Estimates, from a fitted model

For each compound: ML-estimated energy of formation [eV/atom]; ML-estimated fusion temperature [kelvin]; ML-estimated bulk modulus [GPa]
cubic NiMg3O4 (Pm-3n), -2.63, 2561, 163
Ti0.44V0.56O2, -2.84, 1793, 147
tetragonal Cu3S4O (I-42m), -0.27, 823, 62
cubic KRb2NdCl6 (Fm-3m), -2.42, 1058, 16.9
VGe3, -0.12, 1216, 118
BaCd3O4, -1.73, 1671, 110
Ag3SeCo4, 0.12, 1177, 118
BaH4SO6, -1.75, 714, 33.7
MgMn2Te, -0.43, 1435, 53
manganese tetrachloride, -0.97, 412, 12.5
K12Sr2Cd3Br22, -1.89, 818, 15.6
RuGe4, -0.17, 1115, 122
IrC, 0.21, 1905, 311
V2.88Ir10.12, -0.35, 2350, 305
Cs5SbS3I2, -1.31, 888, 12.8
GeTe6S13, -0.05, 592, 17.8
K2Rb4SrFe2Cl14, -1.97, 789, 19.6
MgCu2GeSe4, -0.59, 1124, 64
InCl3, -1.40, 681, 13.4
monoclinic BaH2SO5 (C2/c), -1.99, 878, 41.9
Sr9Ca7Mn2Pd3O26, -2.60, 1912, 118
CuWO2, -1.31, 1762, 176
triclinic SrSi2O5 (P-1), -3.27, 1589, 102
Sn16S7, -0.32, 777, 38.3